Surrogate-model predictions

1. fluorite calcium difluoride, Br–Al defect pair (BrF–AlCa): ML-predicted HSE06 (remark: shallow levels aren't counted) (2+/3+) charge transition level above the VBM 0.99 eV
2. 4H-carborundum (P63mc), Sc–Hf defect pair (ScSi–HfSi): estimated HSE06 (remark: shallow levels aren't counted) (−/0) charge transition level above the VBM 0.47 eV
3. rutile tin(IV) oxide (P42/mnm), Fe–Nb defect pair (Fe_i–Nb_Sn): ML-predicted HSE06 (remark: shallow levels aren't counted) (2+/3+) charge transition level above the VBM 1.61 eV
4. bixbyite diindium trioxide (Ia-3), O–F defect pair (O_i–F_i): surrogate HSE06 (remark: shallow levels aren't counted) (−/0) charge transition level above the VBM 1.52 eV